formula; space group; system; theory; remark; result
interface between TaNi3 and Si (111), with segregated Al; -; -; ML-r2SCAN meta-GGA; -; interfacial energy γ 0.1 J/m²
hexagonal Ca2CuZn2P3; #194; O dopant on a P site (OP), in the growth that favours it most; ML-r2SCAN with HSE06 band edges; further charges may be stable; energy of defect formation with the Fermi level at the gap centre 2.4 eV
Na5TaWS8; P-4; -; ML-r2SCAN meta-GGA; -; predicted bandgap 1.9 eV
K2VO2S; Cmcm; -; an ML model of an optimally tuned hybrid with spin-orbit coupling; -; predicted bandgap 3.7 eV